Estimates, from a fitted model

Right, the ML-estimated static dielectric constant of Ba₉FeAg₃As₃S₁₉ is 10.3.
PbSiTeO₆ / ML-estimated static dielectric constant / 19
OK so Ba₄Ti₃O₁₀ has an ML-estimated zero-frequency dielectric constant of 45.0.
The ML-estimated static dielectric constant exhibited by Ca₀.₉Sr₀.₁Fe₂As₂ is 20.6.